Estimates, from a fitted model

# ML-estimated volume per atom V₀ [Å³]; ML-estimated modulus of rigidity [GPa]
Ga3Pd, 16.7 40.7
OsS3Cl11, 26 5.5
DyKAs2O7, 15.4 28.5
VDySiO6, 12.0 61
NaCr0.1Au0.9CO2F3, 13.8 11.1
Bi4CdF14, 14.0 26.1
PSO5, 12.5 26.1
Ba2PI, 40 15.1
LiNbSe2O7, 13.4 32.3
Ag3Ta2Rb3Se8, 30 8.2
GdH7Si2SO8, 10.5 23.0
KFeAsO5, 14.6 26.8
NbYbO3, 12.3 88
NdNaBaSi3O9, 14.1 40.0
MnGa2W2, 14.6 97
SiZn4Te6 (Cc), 28 20.9